Surrogate-model predictions

estimated r2SCAN+rVV10 predicts that TaAs(001) (I41md) covered by SrNbO3(010) (Pnma) has a work of separation of 3.31 J/m². estimated r2SCAN+rVV10 predicts that WC(10-11) (P-6m2) covered by Ta2Ni(101) (I4/mcm) has a work of separation of 5.33 J/m². estimated r2SCAN+rVV10 gives TiGa3(101) (I4/mmm) covered by YSi(111) (Cmcm) a work of separation of 2.26 J/m². estimated r2SCAN+rVV10 gives BaSrTi2O6(110) (I4mm) [perovskite (100)] covered by K2HgO2(001) (I4/mmm) a work of separation of 1.88 J/m². estimated r2SCAN+rVV10 predicts that FeAl3Si2(001) (Pbcn) covered by Ag(111) (Fm-3m) has a work of separation of 2.27 J/m². estimated r2SCAN+rVV10 predicts that TiW(111) (Fd-3m) [bcc (111)] covered by LuMg(111) (Pm-3m) has a work of separation of 3.52 J/m². estimated r2SCAN+rVV10 predicts that Li3NbO4(100) (I-43m) covered by V3B2(100) (P4/mbm) (remark: this method failed a lab check: work of separation) has a work of separation of 2.13 J/m². estimated r2SCAN+rVV10 predicts that HoMg(110) (Pm-3m) covered by PdSb2(110) (Pa-3) has a work of separation of 2.7 J/m².